film of tin(100) on ZrO2-terminated barium zirconate (001) (cubic perovskite structure) by ML-r2SCAN+rVV10 with HSE06 band edges → Ec − EF at the interface 1.46 eV